These calculated values have been blurred a little, so none is exact

1. α-Al2O3 (space group R-3c), N on O's site next to interstitial Cu: approximate HSE06 complex binding energy (positive means attraction) for neutral defects 5.94 eV
2. alpha-quartz SiO2 (space group P3221, trigonal), complex formed by a substitutional Hf impurity at the Si site and a substitutional N impurity at the O site (HfSi–NO): approximate HSE06 (remark: Hf_Si–N_O(+3) may not be converged) (+3/+2) thermodynamic transition level above the valence band edge 0.07 eV
3. w-AlN, complex formed by a substitutional B impurity at the Al site and a substitutional O impurity at the N site (BAl–ON): approximate HSE06 complex binding energy (positive means attraction) for B_Al^{×} + O_N^{×} → (B_Al-O_N)^{×} 1.23 eV
4. tetragonal HfSiO4 (space group I41/amd, tetragonal), complex formed by a substitutional Y impurity at the Hf site and a substitutional Y impurity at the Hf site (YHf–YHf): approximate HSE06 complex binding energy (positive means attraction) for neutral defects 0.55 eV
5. tetragonal TiO2 (space group P42/mnm, tetragonal), Sr–vacancy pair moving on the Ti sublattice, rutile, q=-6: approximate r²SCAN (remark: The guest and the vacancy have formal charges of one sign, so they may repel, and be kept together only by the definition) migration barrier for 3D diffusion 2.23 eV
6. InGaZnO4 (space group P2/m), Al on Ga's site next to Mg on Zn's site, an ordered alloy: approximate HSE06 complex binding energy (positive means attraction) for Fermi level at the valence band maximum -0.1 eV
7. cubic BN (space group F-43m, cubic), interstitial Cr (Cr_i) diffusion, zinc-blende, q=+2, unpaired electrons: 2: approximate r²SCAN migration barrier for 3D diffusion 2.21 eV
8. bixbyite In2O3, complex formed by a substitutional Mo impurity at the In site and a substitutional Zn impurity at the In site (MoIn–ZnIn): approximate HSE06 complex binding energy (positive means attraction) for Mo_In^{•••} + Zn_In′ → (Mo_In-Zn_In)^{••} 1.38 eV
9. cubic Y2O3 (space group Ia-3, cubic), O vacancy (VO): approximate HSE06 (+1/0) thermodynamic transition level above the valence band edge 4.28 eV
10. cubic GaAs, complex formed by a substitutional Cu impurity at the Ga site and a substitutional Sn impurity at the Ga site (CuGa–SnGa): approximate HSE06 complex binding energy (positive means attraction) for Cu_Ga′ + Sn_Ga^{•} → (Cu_Ga-Sn_Ga)^{×} 0.37 eV
11. β-Si3N4, complex formed by a substitutional Al impurity at the Si site and Si on the N site (AlSi–SiN): approximate HSE06 (remark: Al_Si–Si_N(+4) may not be converged) (+4/+2) thermodynamic transition level above the valence band edge 0.61 eV
12. orthorhombic Si2N2O (space group Cmc21, orthorhombic), interstitial S (S_i) diffusion, orthorhombic, q=0: approximate r²SCAN migration energy along [0 0 1] 0.26 eV
13. AlAs (space group F-43m), H migration by the interstitial mechanism, zinc-blende, charge +1: approximate HSE06 migration barrier for 3D diffusion 1.19 eV
14. tetragonal ZrSiO4 (space group I41/amd, tetragonal), complex formed by the Zr vacancy and H at an interstitial site (V_Zr–H_i): approximate HSE06 (-1/-3) thermodynamic transition level below the conduction band edge 5.05 eV
15. monoclinic HfO2, O vacancy (VO): approximate HSE06 (-1/-2) thermodynamic transition level above the valence band edge 5.08 eV
16. 2H-MoS2 (space group P63/mmc, hexagonal), complex formed by a substitutional Re impurity at the Mo site and the Mo vacancy (ReMo–VMo): approximate HSE06 (0/-1) thermodynamic transition level above the valence band edge 0.42 eV
17. monoclinic HfZrO4 (space group Pc, monoclinic), complex formed by a substitutional Al impurity at the Zr site and a substitutional N impurity at the O site (AlZr–NO), ordered mixed crystal: approximate HSE06 (remark: the host may rearrange around Al_Zr–N_O(+4); the host may rearrange around N_O(+5); N_O(+5) may not be converged) complex binding energy (positive means attraction) for Al_Zr′ + N_O^{•••••} → (Al_Zr-N_O)^{••••} 2.92 eV
18. 4H-SiC (space group P63mc), As on Si's site next to S on C's site: approximate HSE06 complex binding energy (positive means attraction) for neutral defects 1.14 eV
19. cubic Sc2O3, complex formed by a substitutional Si impurity at the Sc site and the Sc vacancy (SiSc–VSc): approximate HSE06 (-2/-4) thermodynamic transition level above the valence band edge 5.67 eV
20. cubic InP (space group F-43m, cubic), As–vacancy pair moving on the P sublattice, zinc-blende, q=+1: approximate r²SCAN migration barrier for 3D diffusion 2.18 eV
21. monoclinic ZrO2 (space group P21/c), F on O's site next to N on O's site: approximate HSE06 (remark: F_O–N_O(+6) may not be converged; F_O–N_O(+5) may not be converged) (+6/+5) thermodynamic transition level above the valence band edge 0.96 eV
22. α-quartz GeO2 (space group P3121, trigonal), complex formed by a substitutional Si impurity at the Ge site and the O vacancy (SiGe–VO): approximate HSE06 (remark: Si_Ge–v_O(+2) may not be converged) complex binding energy (positive means attraction) for Si_Ge^{×} + V_O^{••} → (Si_Ge-V_O)^{••} 0.02 eV
23. zinc blende GaP, complex formed by a substitutional Mg impurity at the Ga site and a substitutional Zn impurity at the Ga site (MgGa–ZnGa): approximate HSE06 complex binding energy (positive means attraction) for Mg_Ga′ + Zn_Ga′ → (Mg_Ga-Zn_Ga)′′ 0.03 eV
24. hexagonal GaN (space group P63mc, hexagonal), interstitial Ni (Ni_i) diffusion, wurtzite, q=+2, unpaired electrons: 2: approximate r²SCAN migration barrier in the (0 0 1) plane 1.23 eV